Mn$_{5}$Co$_{3}$Ge$_{5}$Ir$_{5}$Pd$_{2}$ in P4/mmm, tetragonal by ML-DFT (r2SCAN) (remark: without LO-TO splitting) → highest Γ-point phonon frequency 274 cm-1
FeTa2S6 in Cm by ML-DFT (r2SCAN) (remark: without LO-TO splitting) → highest Γ-point phonon frequency 432 cm-1
K$_{3}$YBi$_{2}$O$_{6}$ in R$\bar{3}$m, rhombohedral by ML-DFT (r2SCAN) (remark: without LO-TO splitting) → highest Γ-point phonon frequency 586 cm-1
SnCuYS3 in Cmcm by ML-r2SCANh (remark: without LO-TO splitting) → highest Γ-point phonon frequency 309 cm-1
Ba$_{2}$SF$_{2}$ in P$\bar{3}$m1, trigonal by ML-PBE0 (remark: without LO-TO splitting) → highest Γ-point phonon frequency 259 cm-1
MgNiO$_{2}$ in C2/m, monoclinic by ML-r2SCAN+U (remark: without LO-TO splitting) → highest Γ-point phonon frequency 554 cm-1
Ag4SeS2 in R-3m by ML-DFT (r2SCAN) (remark: without LO-TO splitting) → highest Γ-point phonon frequency 276 cm-1
PGeSbO$_{6}$ in P312, trigonal by ML-DFT (r2SCAN) (remark: without LO-TO splitting) → highest Γ-point phonon frequency 912 cm-1
Cs2NaTbCl6 in Fm-3m by ML-r2SCAN+rVV10 (remark: without LO-TO splitting) → highest Γ-point phonon frequency 292 cm-1
HgCd$_{2}$Te$_{3}$ in P312, trigonal by ML-r2SCAN+rVV10 (remark: without LO-TO splitting) → highest Γ-point phonon frequency 156 cm-1
Sr$_{3}$Al$_{2}$TeMo$_{2}$O$_{15}$ in Fd$\bar{3}$, cubic by ML-DFT (r2SCAN) (remark: without LO-TO splitting) → highest Γ-point phonon frequency 891 cm-1
Ag2CdSnS4 in Pmn21 by ML-r2SCAN+rVV10 (remark: without LO-TO splitting) → highest Γ-point phonon frequency 353 cm-1
VNi$_{3}$ in P$\bar{3}$m1, trigonal by ML-DFT (r2SCAN) (remark: without LO-TO splitting) → highest Γ-point phonon frequency 285 cm-1
CdLiBi in P6$_{3}$mc, hexagonal by ML-r2SCAN+rVV10 (remark: without LO-TO splitting) → highest Γ-point phonon frequency 248 cm-1
Y$_{2}$GaAlTe$_{6}$ in P2$_{1}$/c, monoclinic by ML-DFT (r2SCAN) (remark: without LO-TO splitting) → highest Γ-point phonon frequency 287 cm-1
Th$_{2}$CAs in R$\bar{3}$m, rhombohedral by ML-r2SCAN+rVV10 (remark: without LO-TO splitting) → highest Γ-point phonon frequency 367 cm-1